Within ML-r2SCAN+U, MnBi3O(VO4)3 (Pmm2) is found to have a hole mass of 6.8 m_e.
Cs6K4Sn5Sb5H5 (P212121) was studied in ML-r2SCAN+rVV10, where its hole mass equals 3.08 m_e.
Within ML-r2SCAN+U, the protactinium tantalum molybdenum oxide PaTaMoO<sub>6</sub> (P-31c) is found to have a hole mass of 3.7 m_e.
Within ML-DFT (r2SCAN), Rb2K2ZrPo4 (Pmmn) is found to have a hole mass of 1.37 m_e.